Machine-learning estimates, not calculations

## P6/mmm YB2(10-10) on P63mc GaN(0001)A
ML-estimated r2SCAN+rVV10 results
remark: this method failed a lab check: work of separation
work of separation: 4.07 J/m²

## Pa-3 PdAs2(111) on P63/mmc WSe2(0001)
ML-estimated r2SCAN+rVV10 results
remark: this method failed a lab check: work of separation
work of separation: 0.68 J/m²

## Pm-3m HfRu(110) on F-43m YPtSb(110)
ML-estimated r2SCAN+rVV10 results
remark: this method failed a lab check: work of separation
work of separation: 3.47 J/m²

## hexagonal VB₂(101̄1) covered by cubic TiIr₃(100)
ML-estimated r2SCAN+rVV10 results
work of separation: 4.77 J/m²

## orthorhombic Nb₂C(201) covered by body-centered cubic Na(100)
ML-estimated r2SCAN+rVV10 results
work of separation: 1.29 J/m²

## hexagonal Zr₅Al₃C(101̄1) covered by tetragonal Ni₃P(100)
ML-estimated r2SCAN+rVV10 results
work of separation: 4.38 J/m²

## rhombohedral NaHoS₂(101̄1) covered by rhombohedral AgScO₂(011̄2)
ML-estimated r2SCAN+rVV10 results
work of separation: 0.98 J/m²

## tetragonal NbAs(103) covered by hexagonal NbN(101̄2)
ML-estimated r2SCAN+rVV10 results
work of separation: 3.06 J/m²

## Fm-3m Rh(110) on R-3m RbDyO2(0001)
ML-estimated r2SCAN+rVV10 results
remark: this method failed a lab check: work of separation
work of separation: 0.56 J/m²

## tetragonal GeO₂(100) covered by D03-ordered Fe₃Al(100)
ML-estimated r2SCAN+rVV10 results
remark: this method failed a lab check: work of separation
work of separation: 3.11 J/m²

## orthorhombic NdBO₃(011) covered by cubic Ba₂MgWO₆(111)
ML-estimated r2SCAN+rVV10 results
work of separation: 1.85 J/m²

## M-LiTa₃O₈(110) covered by cubic CdS(110)
ML-estimated r2SCAN+rVV10 results
work of separation: 0.34 J/m²

## tetragonal TiAl₃(101) covered by tetragonal TaO₂(100)
ML-estimated r2SCAN+rVV10 results
work of separation: 2.05 J/m²

## Mn5Si3-type Ti₅Si₃(0001) covered by rhombohedral As(0001)
ML-estimated r2SCAN+rVV10 results
work of separation: 2.3 J/m²

## hexagonal NiSb(101̄1) covered by tetragonal VNi₃(101)
ML-estimated r2SCAN+rVV10 results
work of separation: 3.94 J/m²

## orthorhombic TlF(100) covered by hexagonal BN(0001)
ML-estimated r2SCAN+rVV10 results
work of separation: 0.3 J/m²

## Fm-3m Co2MnAl(111) on Pm-3m TmAu(110)
ML-estimated r2SCAN+rVV10 results
work of separation: 3.31 J/m²

## tetragonal BAsO₄(100) covered by cubic CaO(100)
ML-estimated r2SCAN+rVV10 results
work of separation: 0.5 J/m²

## orthorhombic AgCuS(010) covered by hexagonal LiPd(101̄0)
ML-estimated r2SCAN+rVV10 results
remark: this method failed a lab check: work of separation
work of separation: 2.13 J/m²

## P-31c Ti6O(0001) on P63/mmc Mg(10-11)
ML-estimated r2SCAN+rVV10 results
work of separation: 2.54 J/m²

## rhombohedral NaErS₂(0001) covered by hexagonal close-packed Os(101̄1)
ML-estimated r2SCAN+rVV10 results
remark: this method failed a lab check: work of separation
work of separation: 0.65 J/m²

## matlockite-type NdOCl(001) covered by monoclinic Gd₃BiO₃(100)
ML-estimated r2SCAN+rVV10 results
work of separation: 0.73 J/m²

## orthorhombic AlTaO₄(010) covered by cubic ScPt(110)
ML-estimated r2SCAN+rVV10 results
remark: this method failed a lab check: work of separation
work of separation: 2.08 J/m²

## face-centered cubic Pd(100) covered by hexagonal VB₂(101̄2)
ML-estimated r2SCAN+rVV10 results
work of separation: 4.52 J/m²